In place of calculations or measurements, all entries below give a machine-learned model's estimate of what the named method would yield. Some random noise has been added.

Here the interstitial-to-cluster binding energy for a vacant site bordered by one Sn in substitutional positions in Si-I with a single Li interstitial attached (remark: all defects neutral) is given by ML-predicted HSE06 as 1.0 eV.
Note on a pair made of interstitial tungsten and a substitutional ruthenium dopant in silicon-I: E_bind for neutral defects (energy released on pairing) with ML-predicted HSE06 is 1.7 eV.
For Ti on Ge's site next to interstitial Pt in diamond-cubic Ge (Fd-3m), the binding energy Eb (positive means attraction) for neutral defects at the ML-predicted HSE06 level of theory is 1.9 eV.
Next is the SeAlV complex in diamond-cubic Ge (remark: all defects neutral), where ML-predicted HSE06 puts the overall binding energy at 3.1 eV.
The binding energy (positive if they attract) (between neutral defects) obtained with ML-predicted HSE06 for Mg on Si's site next to interstitial Cu in diamond cubic Si (Fd-3m) is 1.9 eV.
Question: For Ta on Si's site next to interstitial Ta in diamond cubic Si (Fd-3m), what is the association energy (energy released on pairing) for neutral defects in ML-predicted HSE06? Answer: about 2.2 eV.
In this work, the pair binding energy for neutral pair from neutral constituents (energy released on pairing) for the arsenic-gold pair (AsSi–AuGe) in zinc-blende Si0.5Ge0.5 (alloy in an ordered configuration) at the ML-predicted HSE06 level is 1.1 eV.
Going by ML-predicted HSE06, the binding energy (neutral pair from neutral constituents, energy cost of separating the pair) for a substitutional Se impurity adjacent to a substitutional Ta impurity in silicon should be 1.3 eV.
This section concerns Mg on Ge's site next to Pd on Si's site in zinc-blende SiGe (F-43m, an ordered alloy), whose binding energy of the complex for neutral defects (positive = bound) in ML-predicted HSE06 is about 1.8 eV.
Here the binding energy (positive if they attract) (between neutral defects) for a defect pair of Al incorporated on the Ge sublattice and vanadium incorporated on the Ge sublattice in zinc-blende SiGe (ordered alloy phase) is given by ML-predicted HSE06 as 1.3 eV.
The ML-predicted HSE06 binding energy of the complex for neutral pair from neutral constituents (positive if bound) for a pair made of a Hf interstitial and a vanadium interstitial in zinc blende Si0.5Ge0.5 (F-43m, alloy in an ordered configuration) is 1.1 eV.
Our ML-predicted HSE06 estimate of the E_bind (neutral pair from neutral constituents, energy cost of separating the pair) for the Zr_i–Y_Ge pair in Ge is about 2.1 eV.
With the ML-predicted HSE06 functional, the interstitial trapping energy for an extra Ti atom between lattice sites attached to the BiV complex in diamond cubic Si (Fd-3m) (remark: all defects neutral) works out to 2.5 eV.
Question: For the Au-Co pair (Au_i–Co_i) in zinc-blende SiGe (F-43m, no. 216, chemically ordered alloy), what is the pair binding energy (energy released on pairing) for neutral pair from neutral constituents in ML-predicted HSE06? Answer: 1.20 eV.
Question: For the vacancy-centred C2Mg2V cluster in diamond-cubic Ge (Fd-3m), what is the overall cluster binding energy (all species neutral, positive when more stable than the fully separated parts) in ML-predicted HSE06? Answer: 2.2 eV.
The Eb (positive means attraction) for neutral pair from neutral constituents that ML-predicted HSE06 assigns to the Nb_Ge-Mn_i associate in zinc-blende Si0.5Ge0.5 (chemically ordered alloy) is about 1.59 eV.
Note that the ML-predicted HSE06 association energy (isolated defects minus complex) for neutral defects for a nearest-neighbor Pd$_{\mathrm{i}}$–Mg$_{\mathrm{Ge}}$ pair in Ge is 1.77 eV.
The entry for the tantalum-zirconium pair ($\mathrm{Ta_{Ge}}$–$\mathrm{Zr_{i}}$) in diamond-cubic germanium (#227) records the ML-predicted HSE06 complex binding energy (energy cost of separating the pair) for neutral defects as 1.8 eV.
